Surrogate-model predictions for possibly hypothetical materials (not calculations)

Calculations on P2O5 (diphosphorus pentoxide) in P2_1/m, #11 with ML-r2SCAN+rVV10 yield an ε(0) of 5.76.
Calculations on Sr2Co2RhB6 (strontium cobalt rhodium boride) in I-42m, #121 with ML-r2SCAN meta-GGA yield a bulk resistivity at room temperature of 47 μΩ·cm.
Calculations on Ca7La9Sc3In6Ir in P4/mmm, #123 with ML-r2SCAN meta-GGA yield an estimated band gap of 0.00 eV.
Calculations on the single-layer α-In2Se3 (tetrahedral In down)/RuO2(110) interface with ML-r2SCAN+rVV10 yield a work per unit area to rigidly separate the interface of 0.40 J/m².
Calculations on CoAl deposited on AlN(10-10) with ML-r2SCAN with HSE06 band edges (remark: this method failed a lab check) yield a Schottky barrier Φ_n of 2.60 eV.
With ML-r2SCAN+rVV10, we obtain for MgO-HfO2-SiO2 glass (31 mol% HfO2 and 20 mol% SiO2, balance MgO) (remark: a learned potential made the glass) a mass density (ρ) of 5.40 g/cm³.
With ML-r2SCAN+rVV10 with HSE06 band edges, we obtain for a Sn vacancy in Cs2CdSnTe4 (cesium cadmium tin telluride) in Fddd, #70 (remark: further charges may be stable) a trap level E_t − E_v (0/−1) of 1.32 eV.
With ML-r2SCAN+rVV10, we obtain for Cs3Ca2BaCl9 (cesium calcium barium chloride) in P-3m1, #164 an E_form of -2.67 eV atom⁻¹.
Calculations on amorphous Si10As2Te57Se31 with ML-r2SCAN+D3 (remark: a learned potential made the glass) yield an energy of formation (E_form) of -0.02 eV atom⁻¹.
With ML-r2SCAN+rVV10, we obtain for KNbO3(010) with a TaAs2(20-1) overlayer (remark: this method failed a lab check) a separation work of 0.81 J/m².
Calculations on a neutral O vacancy in Pb3Th2TiO9 (lead thorium titanium oxide) in P3m1, #156 (oxygen chemical potential at its upper limit) with ML-r2SCAN meta-GGA yield a formation energy of 5.04 eV.
Calculations on amorphous Hf64Zr19Co17 oxide with ML-r2SCAN+rVV10 (remark: a learned potential made the glass) yield a formation energy relative to the pure elements of -3.48 eV atom⁻¹.
Calculations on the (113) face of Co-Ru-Ir compound CoRuIr2 in P4/mmm, #123 with ML-RPBE yield a RPBE adsorption energy of O of 0.24 eV.
Calculations on amorphous Zn44W31Si25 oxide with ML-r2SCAN with HSE06's shift (remark: a learned potential made the glass; this method failed a lab check) yield an estimated Tauc gap energy E_T of 4.40 eV.
Calculations on the (11-21) face of HgIn2Te4 (mercury indium telluride) in P-6, #174 with ML-r2SCAN+rVV10 yield an ionization potential of 5.40 eV.
With ML-r2SCAN meta-GGA, we obtain for the (110) AgRhSi2S6 surface in C2/c, #15 an ionization potential of 6.01 eV.
With ML-HSE06+SOC, we obtain for the In0.3125Ga0.6875As0.25Sb0.75/AlAsSb (Sb fraction 0.5) heterojunction, (001) orientation, at the in-plane lattice constant of GaSb (remark: this method failed a lab check) a valence band step from the second layer to the first layer of 0.52 eV.
Calculations on MnZnAg2F6 (manganese zinc silver fluoride) in C2/c, #15 with ML-r2SCAN+rVV10 yield an E_form of -2.12 eV atom⁻¹.
Calculations on PtIn2 deposited on GaN(10-10) with ML-r2SCAN with HSE06 band edges (remark: this method failed a lab check) yield a Schottky barrier Φ_n of 1.42 eV.
With ML-r2SCAN meta-GGA, we obtain for LiRbGeO3 in C2/m a conduction-band effective mass of 0.48 m0.
With ML-r2SCAN+rVV10, we obtain for NaLiCa2Ag2Br8 in Cm, #8 an estimated band gap of 3.36 eV.
Calculations on the (01-15) face of Na3GdCl6 (sodium gadolinium chloride) in R3, #146 with ML-r2SCAN+rVV10 yield an ionization potential of 7.45 eV.
Calculations on the (11-21) surface of Pd3Te7 in P-3 with ML-RPBE yield a RPBE adsorption energy of H of 0.28 eV.
Calculations on AgLaZrO4 (silver lanthanum zirconium oxide) in Pbcm, #57 with ML-r2SCAN meta-GGA yield a m_h* of 3.03 m0.